# Surrogate-model predictions

[ML-r2SCAN] Ba2Co2Ge2N (P-1): log moment slope with log volume = 1.9
[ML-r2SCAN+U] Bi2NiO6Zr (R3): log moment slope with log volume = 0.0
[ML-r2SCAN+U] Ba2Fe3Cr3Pt2O15 (Cmmm): log moment slope with log volume = 0.2
[ML-r2SCAN+U+rVV10] Ac6Fe2O20W3 (R-3m): log moment slope with log volume = 0.0
[ML-r2SCAN] MnSc6Zr2 (Fmmm): log moment slope with log volume = 0.7
[ML-r2SCAN+rVV10] Cr7InGa8S24 (C2/m): log moment slope with log volume = 0.3
[ML-r2SCAN+U] In2O12Sr2TeV2W (C2/c): log moment slope with log volume = 0.1
[ML-r2SCAN+rVV10] In6MgMnS11 (Cmcm): log moment slope with log volume = 0.1